Neural-network predictions (not calculations).

When crystalline Nb3RuC4 on amorphous ZrO2 with 2 O/nm² between them is calculated with ML-r2SCAN meta-GGA (remark: a learned potential made the glass), the unrelaxed work of separation is 3.35 J/m^2.
When the CuSi2P3 (001) surface [Cc] is calculated with ML-RPBE, the ΔE_CH3* (RPBE) is 0.11 eV.
When the Ni4Ir9 (100) surface [C2/m] is calculated with ML-RPBE, the hydrogen adsorption energy calculated with the RPBE functional is -0.48 eV.
We ran ML-r2SCANh on MgHgSi2P4 [I-4] and found that its static k value is 12.1.
We ran ML-r2SCAN meta-GGA on the Nb3Rh4Sc (312) surface [P4/mmm] and found that its γ_surf is 2.20 J/m^2.
We ran ML-r2SCAN meta-GGA on Mg6Sc6Cd2Sn3Hg2 [Cmcm] and found that its bulk resistivity at room temperature is 44.2 micro-ohm cm.
We ran ML-r2SCAN+U on Mg2Sc3Mn2O10 [P-3m1] and found that its effective mass of holes is 4.7 m₀.
We ran ML-r2SCAN+rVV10 on Ir(111) on Mo2N(001) (anti-anatase structure) (remark: this method failed a lab check) and found that its interfacial work of separation is 4.25 J/m^2.